Estimated by a model fitted to DFT

Formula  Space group  System  Theory  Binding energy of the complex for K_La[2-] + N_i[-] → (K_La–N_i)[3-] (positive means attraction) [eV]
rhombohedral LaAlO3  R-3c  K on La's site next to interstitial N  ML-predicted hybrid DFT (HSE06)  -0.16